{"formula": "SrCa2LaS4 (strontium calcium lanthanum sulfide)", "sg": "P2/m, #10", "case": "(0 0 1) facet", "xc": "ML-r²SCAN", "work function [eV]": 2.51}
{"formula": "Ag2 Ge1 S4 Sn1", "sg": "Pmn21, #31", "case": "zinc-for-tin substitution", "xc": "ML-r2SCAN with HSE06 band edges", "remark": "further charges may be stable", "transition level above valence band (0/-1) [eV]": 1.79}
{"formula": "Ba2ZnSb2 (barium zinc antimonide)", "sg": "Ibam, #72", "case": "aluminum-for-zinc substitution", "xc": "ML-HSE06", "remark": "further charges may be stable", "transition level above valence band (+1/0) [eV]": 0.78}
{"formula": "Ge1 Hg1 N2", "sg": "Pna21, #33", "xc": "ML-r²SCAN", "estimated band gap [eV]": 0.36}